Surrogate-model predictions

cubic ScSb(100) on top of tetragonal V3B2(100)
functional: ML-predicted r²SCAN+rVV10
interfacial work of separation: 2.97 J/m2

AgMg(110) on a B-type pentoxide-structured Ta2O5(111) substrate
functional: ML-predicted r²SCAN+rVV10
remark: this method failed a lab check: a work of adhesion's change between two substrates
interfacial work of separation: 1.14 J/m2

L10 NbIr(100) on top of orthorhombic AlGaN2(100) [wurtzite (11-20)]
functional: ML-predicted r²SCAN+rVV10
remark: this method failed a lab check: work of separation
interfacial work of separation: 3.07 J/m2

NaCl-type ThGe(100) on top of tetragonal TiSb2(101)
functional: ML-predicted r²SCAN+rVV10
interfacial work of separation: 1.64 J/m2

Fm-3m Co(100) on Fm-3m MgSe(100)
functional: ML-predicted r²SCAN+rVV10
remark: this method failed a lab check: work of separation
interfacial work of separation: 1.28 J/m2

Li(110) on a ZrO2(100) (polar orthorhombic hafnia type) substrate
functional: ML-predicted r²SCAN+rVV10
remark: this method failed a lab check: a work of adhesion's change between two substrates
interfacial work of separation: 1.57 J/m2

hexagonal Ti(10-10) on top of L21 Co2FeGa(100)
functional: ML-predicted r²SCAN+rVV10
interfacial work of separation: 4.82 J/m2

C15 PrMg2(100) on top of cubic CsBr(110)
functional: ML-predicted r²SCAN+rVV10
remark: this method failed a lab check: work of separation
interfacial work of separation: 0.51 J/m2

bcc Mo(100) on top of tetragonal MgF2(110)
functional: ML-predicted r²SCAN+rVV10
remark: this method failed a lab check: work of separation
interfacial work of separation: 0.9 J/m2

Ir(001) on a Ta-terminated TaN(0001) (tungsten carbide type) substrate
functional: ML-predicted r²SCAN+rVV10
remark: this method has passed no lab check, and failed one on pairs that react
interfacial work of separation: 6.97 J/m2

cubic ZrN(100) on top of cubic AgBr(100)
functional: ML-predicted r²SCAN+rVV10
remark: this method failed a lab check: work of separation
interfacial work of separation: 1.21 J/m2

cubic NaCl(100) on top of cubic KCl(100)
functional: ML-predicted r²SCAN+rVV10
interfacial work of separation: 0.2 J/m2

P-3m1 HfS2(0001) on P-31m InSiTe3(0001)
functional: ML-predicted r²SCAN+rVV10
interfacial work of separation: 0.26 J/m2

cubic Yb(111) on top of cubic CsPbF3(110)
functional: ML-predicted r²SCAN+rVV10
remark: this method failed a lab check: work of separation
interfacial work of separation: 1.18 J/m2

hexagonal Ta4AlC3(0001) on top of cubic Na2Se(110)
functional: ML-predicted r²SCAN+rVV10
remark: this method failed a lab check: work of separation
interfacial work of separation: 1.25 J/m2

rhombohedral PtTe(0001) on top of triclinic HfZrO4(101) [baddeleyite (-101)]
functional: ML-predicted r²SCAN+rVV10
remark: this method failed a lab check: work of separation
interfacial work of separation: 0.56 J/m2

P4/nmm BiOCl(001) on Pm-3m TlBr(110)
functional: ML-predicted r²SCAN+rVV10
interfacial work of separation: 0.28 J/m2

tetragonal Ta3B2(100) on top of bcc V(100)
functional: ML-predicted r²SCAN+rVV10
interfacial work of separation: 5.37 J/m2

Imm2 Cu2GeTe3(121) on C2/m Hf2Te(100)
functional: ML-predicted r²SCAN+rVV10
interfacial work of separation: 1.46 J/m2

monoclinic Pt5Se4(001) on top of body-centered tetragonal In(101)
functional: ML-predicted r²SCAN+rVV10
interfacial work of separation: 1.34 J/m2

Fd-3m MgCu2(100) on P43212 ZnP2(001)
functional: ML-predicted r²SCAN+rVV10
remark: this method failed a lab check: work of separation
interfacial work of separation: 1.82 J/m2

tetragonal MnIr(112) on top of orthorhombic Sb2S3(101)
functional: ML-predicted r²SCAN+rVV10
remark: this method failed a lab check: work of separation
interfacial work of separation: 2.22 J/m2

cubic Laves phase YNi2(100) on top of tetragonal Ni2B(211)
functional: ML-predicted r²SCAN+rVV10
interfacial work of separation: 3.68 J/m2

rhombohedral PdCoO2(0001) on top of α-W(110)
functional: ML-predicted r²SCAN+rVV10
interfacial work of separation: 6.09 J/m2